| formula | symmetry | case | functional | VBM depth below vacuum [eV] |
|---|---|---|---|---|
| Ca2GeS4 | Pnma | (101) surface | ML-DFT-r2SCAN | 5.3 |
| Li3MgTaO5(001) surface | P-1 | - | ML-r2SCAN+rVV10 | 5.5 |
| C10H5FO3(01-1) surface | P-1 | - | ML-r2SCAN+rVV10 | 5.9 |
| FrHBr2(100) surface | C2/c | - | ML-r2SCAN+rVV10 | 6.5 |
| YGaO3(10-14) surface | R-3c | - | ML-DFT-r2SCAN | 6.7 |
| CaH2 (calcium hydride) | P-3m1 | (0001) facet | ML-r2SCAN+rVV10 | 5.3 |
| YZn16In7Sb8Se32 | P21 | (103) surface | ML-r2SCAN+rVV10 | 5.2 |
| MoP2S2(10-13) surface | P63/mmc | - | ML-r2SCAN+rVV10 | 5.3 |